Machine-learning estimates, not calculations

{"compound": "bixbyite In2O3", "system": "F–Cl complex (F_O–Cl_O)", "method": "surrogate HSE06", "complex binding energy (n-type limit, EF = Ec, positive = bound) [eV]": -0.27}